None of the values below was calculated or measured; each is a machine-learned estimate of what the named method would yield. Some random noise has been added.

For substitutional Mg neighboring substitutional Na in α-germanium, the binding energy (positive if they attract) (between neutral defects) expected from ML-estimated HSE is 2.1 eV.
The ML-estimated r²SCAN number for the work of separation after relaxation of the Os (0001)/rutile-structured GeO₂ (110) boundary decorated with 2.8e14 N atoms per square centimetre (remark: not checked against measurements) is 0.7 J/m2.
The value we adopt for the ML-estimated r²SCAN+rVV10 relaxed work of separation of a layer of W (110) on a substrate of PtCoO₂ (11-20) with B at a dose of 2.6e14 cm^-2 sandwiched between them (remark: this method has passed no lab check, and failed one on pairs that react) is 4.2 J/m2.
Q: What is the ML-estimated HSE binding energy of the complex (energy released on pairing) for neutral defects for Sc on Mg's site next to Te on O's site in MgO (Fm-3m)? A: -0.46 eV.
